# Predictions of a model fitted to DFT for possibly hypothetical materials (not first-principles results)

interface of Si0.03125Ge0.875Sn0.09375 with Si0.90625Ge0.0625Sn0.03125, pseudomorphic on Ge(001) / ML-HSE06+SOC (remark: this method failed a lab check) / electron barrier from the first layer into the second: -0.6 eV
interface of Zn0.6875Cd0.3125Se0.8125Te0.1875 with In0.875Ga0.125As0.875Sb0.125, pseudomorphic on InP(001) / ML-HSE06+SOC (remark: this method failed a lab check) / electron barrier from the first layer into the second: -0.6 eV
GaAs0.5625Sb0.4375/Hg0.125Cd0.3125Mg0.5625S on Ge(110) / ML-HSE06+SOC (remark: this method failed a lab check) / electron barrier from the first layer into the second: -0.3 eV
interface of Zn0.625Mg0.375S0.9375Te0.0625 with In0.4375Al0.4375Ga0.125P, pseudomorphic on GaAs(001) / ML-HSE06+SOC (remark: this method failed a lab check) / electron barrier from the first layer into the second: -0.1 eV
Zn0.25Cd0.75Se/ZnTe on GaAs(001) / ML-HSE06+SOC (remark: this method failed a lab check) / electron barrier from the first layer into the second: 1.2 eV
interface of Si1−xSnx (x = 0.03125) with Si1−xGex (x = 0.65625), pseudomorphic on Si(001) / ML-HSE06+SOC (remark: this method failed a lab check) / electron barrier from the first layer into the second: 0.2 eV
interface of InxGa1−xAs (x = 0.6875) with Si1−xGex (x = 0.3125), pseudomorphic on In0.3125Al0.6875As0.875Sb0.125(001) / ML-HSE06+SOC (remark: this method failed a lab check) / electron barrier from the first layer into the second: 0.1 eV
interface of Hg0.5625Cd0.375Mg0.0625S with ZnxCd1−xS (x = 0.4375), pseudomorphic on GaAs(110) / ML-HSE06+SOC (remark: this method failed a lab check) / electron barrier from the first layer into the second: 0.9 eV